{"compound": "amorphous Si0.84Ta0.16O1.29N0.527", "method": "ML-DFT-r2SCAN", "remark": "a learned potential made the glass", "static dielectric constant": 6.7}